{"compound": "Mo3Ge on ZnSe(110)", "method": "ML-r2SCAN", "specific interfacial energy [J/m2]": 1.63}
{"compound": "LaZn4 on SiGe(110)", "method": "ML-r2SCAN", "specific interfacial energy [J/m2]": 0.38}
{"compound": "Fe3Si on InAs(100)", "method": "ML-r2SCAN", "specific interfacial energy [J/m2]": 1.90}
{"compound": "HfRh3 on Si(100)", "method": "ML-r2SCAN", "specific interfacial energy [J/m2]": -0.93}
{"compound": "FeGe on AlAs(001)", "method": "ML-r2SCAN", "specific interfacial energy [J/m2]": 1.67}
{"compound": "VIr on β-Ga2O3(100)", "method": "ML-r2SCAN", "specific interfacial energy [J/m2]": 0.99}
{"compound": "ZrZn2 on BeTe(001)", "method": "ML-r2SCAN", "specific interfacial energy [J/m2]": 0.38}
{"compound": "V2B3 on AlGaN2(000-1)", "method": "ML-r2SCAN", "specific interfacial energy [J/m2]": 2.06}
{"compound": "Y5Sn3 on β-Ga2O3(-201)", "method": "ML-r2SCAN", "specific interfacial energy [J/m2]": -4.57}
{"compound": "Ni2P on c-BN(110)", "method": "ML-r2SCAN", "specific interfacial energy [J/m2]": 3.50}
{"compound": "HfOs on AlN(0001)", "method": "ML-r2SCAN", "specific interfacial energy [J/m2]": 2.62}
{"compound": "ScIn3 on Si(100), with Pd segregated at the interface", "method": "ML-r2SCAN", "specific interfacial energy [J/m2]": 0.41}
{"compound": "Nb3Ga on 4H-SiC(0001)", "method": "ML-r2SCAN", "specific interfacial energy [J/m2]": 1.47}
{"compound": "Hf2Ni on Si(001)", "method": "ML-r2SCAN", "specific interfacial energy [J/m2]": -0.25}
{"compound": "ErAs on Cd2SeTe(110)", "method": "ML-r2SCAN", "specific interfacial energy [J/m2]": 0.00}
{"compound": "Au3Cu on In2AsP(001)", "method": "ML-r2SCAN", "specific interfacial energy [J/m2]": 0.51}
{"compound": "Pd3Pb on diamond(100)", "method": "ML-r2SCAN", "specific interfacial energy [J/m2]": 4.60}
{"compound": "Ti5Sn3 on O-terminated diamond(100)", "method": "ML-r2SCAN", "specific interfacial energy [J/m2]": -5.01}
{"compound": "RuAl on AlN(10-10)", "method": "ML-r2SCAN", "specific interfacial energy [J/m2]": 2.54}
{"compound": "Be4B on Ge(111)", "method": "ML-r2SCAN", "specific interfacial energy [J/m2]": 1.25}
{"compound": "ZrNi on GaN(10-10)", "method": "ML-r2SCAN", "specific interfacial energy [J/m2]": -0.22}
{"compound": "LaOs2 on GaAs(100)", "method": "ML-r2SCAN", "specific interfacial energy [J/m2]": -1.25}
{"compound": "RhGe on GaP(001)", "method": "ML-r2SCAN", "specific interfacial energy [J/m2]": 1.01}
{"compound": "RhSb on InAlAs2(001)", "method": "ML-r2SCAN", "specific interfacial energy [J/m2]": 0.82}
{"compound": "HfH2 on F-terminated diamond(100)", "method": "ML-r2SCAN", "specific interfacial energy [J/m2]": -2.65}
{"compound": "TiAl3 on InAlAs2(001)", "method": "ML-r2SCAN", "specific interfacial energy [J/m2]": 0.91}
{"compound": "ScZn on Si(110)", "method": "ML-r2SCAN", "specific interfacial energy [J/m2]": -0.13}
{"compound": "Nb3Ge on BAs(110)", "method": "ML-r2SCAN", "specific interfacial energy [J/m2]": 0.83}
{"compound": "TiNi2Ga on GaN(10-10)", "method": "ML-r2SCAN", "specific interfacial energy [J/m2]": 1.01}
{"compound": "RuSb on BeTe(110)", "method": "ML-r2SCAN", "specific interfacial energy [J/m2]": 0.83}
{"compound": "V2B3 on InGaP2(001)", "method": "ML-r2SCAN", "specific interfacial energy [J/m2]": 1.54}
{"compound": "Pd3Sn on 3C-SiC(110)", "method": "ML-r2SCAN", "specific interfacial energy [J/m2]": 1.72}